crystal  symmetry  system  theory  result
Ba2Ca6Lu2Mg3Se14  Cmc21  at 300 K  ML-r2SCAN meta-GGA  isotopically pure lattice thermal conductivity 1.54 W/(m·K)
Ni(SCN)2  C2/m  300 K  ML-r2SCAN meta-GGA  isotopically pure lattice thermal conductivity 7.4 W/(m·K)
NaCaP  P4/nmm  300 K  ML-r2SCAN meta-GGA  isotopically pure lattice thermal conductivity 2.73 W/(m·K)
Ag2CdGeSe4  I-4  at 300 K  ML-r2SCAN meta-GGA  isotopically pure lattice thermal conductivity 0.41 W/(m·K)
Ag2AlInSe4  I-4  at 300 K  ML-r2SCAN+rVV10  isotopically pure lattice thermal conductivity 0.57 W/(m·K)
LaCr(NbO4)2  P-3  300 K  ML-r2SCAN+U  isotopically pure lattice thermal conductivity 1.52 W/(m·K)
SrGeS2  Pm  -  ML-r2SCAN+rVV10  direction-averaged phonon thermal conductivity of the isotopically pure crystal at 300 K from the Boltzmann transport equation with r2SCAN 3.23 W/(m·K)
Mn2FeAsO6  P21/c  300 K  ML-r2SCAN+U  isotopically pure lattice thermal conductivity 4.2 W/(m·K)
SrCu3Zr4O12  Im-3  300 K  ML-r2SCAN+rVV10  isotopically pure lattice thermal conductivity 7.4 W/(m·K)
TlFe3O6  Cmc21  -  ML-r2SCAN meta-GGA  direction-averaged phonon thermal conductivity of the isotopically pure crystal at 300 K from the Boltzmann transport equation with r2SCAN 2.47 W/(m·K)
BeAl2S4  Fd-3m  -  ML-r2SCAN+rVV10  direction-averaged phonon thermal conductivity of the isotopically pure crystal at 300 K from the Boltzmann transport equation with r2SCAN 15.8 W/(m·K)
Cs15RbSn7Au16  I-42d  300 K  ML-r2SCAN meta-GGA  isotopically pure lattice thermal conductivity 0.240 W/(m·K)
BaZrN2  P4/nmm  -  ML-r2SCAN meta-GGA  direction-averaged phonon thermal conductivity of the isotopically pure crystal at 300 K from the Boltzmann transport equation with r2SCAN 5.4 W/(m·K)
GeSn2As3  C2/m  300 K  ML-r2SCAN+rVV10  isotopically pure lattice thermal conductivity 9.9 W/(m·K)
La3PrMg2Cd4S12  P4/nmm  300 K  ML-r2SCAN meta-GGA  isotopically pure lattice thermal conductivity 1.66 W/(m·K)
LiAlV2O4  P2/m  300 K  ML-r2SCAN meta-GGA  isotopically pure lattice thermal conductivity 18.6 W/(m·K)
RbBa4ZrTaO10  C2/m  temperature: 300  ML-r2SCAN meta-GGA  direction-averaged phonon thermal conductivity of the isotopically pure crystal at 300 K from the Boltzmann transport equation with r2SCAN 1.70 W/(m·K)
Mg2HgTe3  P1  -  ML-r2SCAN meta-GGA  direction-averaged phonon thermal conductivity of the isotopically pure crystal at 300 K from the Boltzmann transport equation with r2SCAN 1.21 W/(m·K)
BeSc2GeO6  P-1  temperature: 300  ML-r2SCAN meta-GGA  direction-averaged phonon thermal conductivity of the isotopically pure crystal at 300 K from the Boltzmann transport equation with r2SCAN 11.2 W/(m·K)
Zn4Sn3Hg2O12  P4122  at 300 K  ML-r2SCAN meta-GGA  isotopically pure lattice thermal conductivity 2.76 W/(m·K)
CsCuO  I4/mmm  300 K  ML-r2SCAN+U  isotopically pure lattice thermal conductivity 1.46 W/(m·K)
Zn3Ag2Bi4F24  P-1  temperature: 300  ML-r2SCAN meta-GGA  direction-averaged phonon thermal conductivity of the isotopically pure crystal at 300 K from the Boltzmann transport equation with r2SCAN 1.10 W/(m·K)
InHf3F15  R-3c  300 K  ML-r2SCAN meta-GGA  isotopically pure lattice thermal conductivity 2.55 W/(m·K)
RaB4S7  Pmn21  temperature: 300  ML-r2SCAN+rVV10  direction-averaged phonon thermal conductivity of the isotopically pure crystal at 300 K from the Boltzmann transport equation with r2SCAN 6.6 W/(m·K)
Sr3HoAlO6  R-3c  300 K  ML-r2SCAN meta-GGA  isotopically pure lattice thermal conductivity 4.9 W/(m·K)
ordered Cd0.2Zn0.8S  P3m1  temperature: 300  ML-r2SCAN+rVV10  direction-averaged phonon thermal conductivity of the isotopically pure crystal at 300 K from the Boltzmann transport equation with r2SCAN 12.1 W/(m·K)
Rb3TlZn2Si2Te8  P222  temperature: 300  ML-r2SCAN meta-GGA  direction-averaged phonon thermal conductivity of the isotopically pure crystal at 300 K from the Boltzmann transport equation with r2SCAN 0.34 W/(m·K)
NaSbTe2  R-3m  300 K  ML-r2SCAN meta-GGA  isotopically pure lattice thermal conductivity 1.13 W/(m·K)
CeSn7O16  R3m  at 300 K  ML-r2SCAN meta-GGA  isotopically pure lattice thermal conductivity 12.5 W/(m·K)
Rb2GeF6  P-3m1  300 K  ML-r2SCAN meta-GGA  isotopically pure lattice thermal conductivity 1.24 W/(m·K)
Cs2YCuP2  P-4m2  300 K  ML-r2SCAN meta-GGA  isotopically pure lattice thermal conductivity 1.31 W/(m·K)
Rb3Ag2AlS4  P-3m1  -  ML-r2SCAN+rVV10  direction-averaged phonon thermal conductivity of the isotopically pure crystal at 300 K from the Boltzmann transport equation with r2SCAN 0.68 W/(m·K)